Estimates for ideal, clean interfaces

formula	theory	remark	work of separation [J m⁻²]
Cmcm LaRh(010) on Pm-3m ScF3(110)	surrogate r2SCAN+rVV10	this method failed a lab check: work of separation	0.75
Fm-3m Th(111) on Pnma SrNbO3(010)	surrogate r2SCAN+rVV10	-	1.99
Fd-3m YRh2 (100)/I4/mmm TiGa3 (112) interface	surrogate r2SCAN+rVV10	-	3.55
I4_1/a SrMoO4 (001)/Cm AlGa3N4 (010) [wurtzite (11-20)] interface	surrogate r2SCAN+rVV10	-	1.66
Pm-3m Pd3Sn(100) on P21/c As2S3(010)	surrogate r2SCAN+rVV10	this method failed a lab check: work of separation	1.41
Cmce CoGe2 (110)/Pm-3m FeCo (110) interface	surrogate r2SCAN+rVV10	-	3.61
Cr (110) on C40-type TaSi2 (10−11)	surrogate r2SCAN+rVV10	this method has passed no lab check, and failed one on pairs that react	4.27
R-3m SnSb2Te4 (0001)/Fd-3m Si (110) interface	surrogate r2SCAN+rVV10	-	0.74
P63/mmc Mg(0001) on Pmc21 AlGaN2(100) [wurtzite (11-20)]	surrogate r2SCAN+rVV10	this method failed a lab check: work of separation	1.55
Pm-3m TiRe (100)/I4/mmm SrGa4 (103) interface	surrogate r2SCAN+rVV10	-	3.29
Fd-3m Ge(110) on I4/mmm Dy2O2Te(103)	surrogate r2SCAN+rVV10	-	0.99
Pm-3m MgAu (111)/I4/m Ti4O5 (100) interface	surrogate r2SCAN+rVV10	-	2.04